Surrogate-model predictions

- zircon-type HfSiO4, Cd on Si's site next to Y on Hf's site: ML-HSE06 binding energy with pair and constituents neutral 0.78 eV
- low quartz (SiO2), interstitial Li next to interstitial Si: surrogate HSE06 binding energy of the complex formed via Li_i(+1) + Si_i(+2) → Li_i–Si_i(+3) -1.76 eV
- wurtzite GaN, Cd at a Ga site paired with a Cl_N substitution: estimated HSE06 pair binding energy at total charge +1 1.36 eV
- bixbyite In2O3, substitutional phosphorus on the indium sublattice next to tantalum replacing an indium atom: ML-predicted HSE06 binding energy (positive if they attract) (Fermi level at the host's own trapped hole's level) -0.58 eV